Estimated by a model fitted to DFT

Task: estimate the ML-HSE06 result for Ag on Mg's site next to C on Mg's site in MgO in Fm-3m.
Answer: binding energy at E_F = the conduction band's bottom 0.06 eV

Task: estimate the ML-estimated HSE06 result for the first-neighbour pair formed by P substituting for N and the Ti_Si substitutional defect in β-Si3N4 (remark: shallow levels aren't counted).
Answer: thermodynamic +2/+1 level above the valence band 0.93 eV

Task: estimate the ML-estimated HSE06 result for B on Ca's site next to B on Ca's site in CaF2 in Fm-3m (remark: shallow levels aren't counted).
Answer: transition level above valence band (+2/0) 6.26 eV

Task: estimate the ML-estimated HSE06 result for the Ti_Ga-F_i pair in wurtzite GaN in P63mc (remark: shallow levels aren't counted).
Answer: transition level above valence band (+2/+1) 0.23 eV

Q: What does ML-estimated HSE06 give for La on the C sublattice adjacent to a single Mg atom replacing Si in 4H-SiC?
A: The binding energy (positive if they attract) (La_C(+3) + Mg_Si(0) → La_C–Mg_Si(+3)) is 3.12 eV.

Task: estimate the surrogate HSE06 result for the P_Hf-Ta_Hf complex in polar orthorhombic HfO2 (remark: shallow levels aren't counted).
Answer: ε(+2/0) − E_V 4.11 eV

Task: estimate the ML-r2SCAN result for the +2 state of mobile interstitial Sr in Ge in Fd-3m (diamond-cubic).
Answer: kinetic barrier to long-range diffusion 1.52 eV

Task: estimate the ML-predicted HSE06 result for the Be_Ga-Mo_Ga complex in β-Ga2O3 (remark: shallow levels aren't counted).
Answer: (0/-1) level measured from the valence band maximum 3.6 eV

Task: estimate the surrogate HSE06 result for substitutional Mg on the B sublattice beside Lu on the B site in BN in F-43m.
Answer: energy gain upon Lu_B(+1) + Mg_B(+1) → Lu_B–Mg_B(+2) 1.31 eV

Task: estimate the ML-HSE06 result for the nearest-neighbour configuration of F at a site normally held by O and Mo on the La sublattice in hexagonal La2O3.
Answer: complex binding energy, F_O(+1) + Mo_La(-2) → F_O–Mo_La(-1) 0.51 eV

Task: estimate the ML-predicted HSE06 result for the As_P-Ni_i complex in zinc-blende InP.
Answer: complex binding energy for total charge 0 0.13 eV

Task: estimate the ML-HSE06 result for a complex of Mo in place of one Al atom and P on the N site in wurtzite AlN (remark: shallow levels aren't counted).
Answer: transition level above valence band (-1/-2) 5.47 eV

Q: What does ML-estimated HSE06 give for the first-neighbour pair formed by Fe substituting for Ga and one Ba atom in place of a host Ga atom in In0.5Ga0.5As, with In and Ga in alternate (001) planes (the real alloy is mostly random)?
A: The binding energy of the complex formed via Ba_Ga(0) + Fe_Ga(0) → Ba_Ga–Fe_Ga(0) is 0.33 eV.

Task: estimate the ML-estimated r2SCAN result for Pd atom at an interstitial site, q = 0 in zinc-blende GaSb.
Answer: migration barrier 0.26 eV

Task: estimate the ML-r2SCAN result for mobile interstitial Se carrying total charge +1 in LaAlO3 in R-3c (rhombohedral).
Answer: migration barrier 1.55 eV

Task: estimate the estimated r2SCAN result for vacancy-mediated strontium diffusion in ZrN in Fm-3m (rock-salt, on Zr's site, paired with a vacancy of Zr).
Answer: hopping barrier for long-range diffusion 3.79 eV

Task: estimate the ML-estimated HSE06 result for a nearest-neighbor pair of interstitial H and Cl on the O site in argutite (GeO2).
Answer: binding energy of the complex formed via Cl_O(+1) + H_i(+1) + 2 e⁻ → Cl_O–H_i(0) -0.11 eV

Q: What does estimated HSE06 give for the Ag_Zr-C_Zr complex in HfZrO4 in Pc (an ordered alloy)?
A: The fixed-charge binding energy (q = -7) is -0.94 eV.

Task: estimate the ML-estimated HSE06 result for Ta on Al's site next to a vacancy of O in α-Al2O3 in R-3c.
Answer: binding energy (positive if they attract) (Ta_Al(-2) + v_O(-1) → Ta_Al–v_O(-3)) 3.06 eV

Task: estimate the estimated HSE06 result for a complex of an interstitial H atom and one Mg atom in place of a host Sn atom at nearest-neighbour separation in rutile SnO2 in P42/mnm (remark: shallow levels aren't counted).
Answer: energy of the 0/-1 transition below the conduction band bottom 1.98 eV

Task: estimate the ML-estimated r2SCAN result for the Ca_Al–V_Al complex carrying total charge -4 in AlAs in F-43m (zinc-blende).
Answer: migration barrier 2.14 eV

Task: estimate the estimated HSE06 result for the Y_Mo substitutional defect immediately neighbouring the S monovacancy in bulk 2H-MoS2.
Answer: binding energy (positive if they attract) (Y_Mo(-1) + v_S(0) → Y_Mo–v_S(-1)) 0.53 eV

Q: What does ML-predicted r2SCAN give for I_As + V_As complex in the -1 charge state in zinc-blende GaAs?
A: The rate-limiting migration barrier is 3.14 eV.

Q: What does ML-predicted HSE06 give for the nearest-neighbour configuration of a single Mo atom replacing Ti and an extra Fe atom between lattice sites in rutile TiO2 in P42/mnm?
A: The binding energy (positive if they attract) (Mo_Ti(0) + Fe_i(+1) → Mo_Ti–Fe_i(+1)) is 0.2 eV.